Estimated by a model fitted to DFT

Crystal  Functional  Remark  Result
F-43m ZnTe(110) on Fd-3m C(110)  ML-predicted r²SCAN+rVV10  -  ideal work of separation (W_sep) 1.53 J m-2
RuAl(111) covered by V(111)  ML-predicted r²SCAN+rVV10  -  ideal work of separation (W_sep) 8.02 J m-2
Ibam Ba2ZnBi2(010) on P3121 GeO2(10-11)  ML-predicted r²SCAN+rVV10  -  ideal work of separation (W_sep) 1.32 J m-2
LaSe(100) covered by hexagonal NbN(101̄2)  ML-predicted r²SCAN+rVV10  -  ideal work of separation (W_sep) 2.83 J m-2
InBi(001) covered by TiGa₃(001)  ML-predicted r²SCAN+rVV10  -  ideal work of separation (W_sep) 1.27 J m-2
Fm-3m Rh(111) on Fm-3m ScAs(100)  ML-predicted r²SCAN+rVV10  -  ideal work of separation (W_sep) 2.9 J m-2
Fm-3m YN(100) on Fm-3m RbBr(100)  ML-predicted r²SCAN+rVV10  -  ideal work of separation (W_sep) 0.31 J m-2
WSi₂(110)–Ba(110) interface  ML-predicted r²SCAN+rVV10  this method has passed no lab check, and failed one on pairs that react  separation work 1.99 J m-2
YB₂(112̄0) covered by Rh(111)  ML-predicted r²SCAN+rVV10  -  ideal work of separation (W_sep) 4.39 J m-2
CaF₂(110) covered by LaSn₃(110)  ML-predicted r²SCAN+rVV10  this method failed a lab check: work of separation  ideal work of separation (W_sep) 0.7 J m-2
Ti₂O(101̄0) covered by CoGe₂(110)  ML-predicted r²SCAN+rVV10  -  ideal work of separation (W_sep) 4.51 J m-2
Ti₅Si₃(0001) covered by TiW(111) [bcc (111)]  ML-predicted r²SCAN+rVV10  -  ideal work of separation (W_sep) 5.13 J m-2